Estimated by a model fitted to DFT

| Compound | Symmetry | Case | Theory | Migration barrier [eV] |
|---|---|---|---|---|
| HfO2 | P21/c | As migration by the vacancy mechanism, monoclinic, on O's site, paired with a vacancy of O, charge +1 | ML-estimated r2SCAN meta-GGA | 2.88 |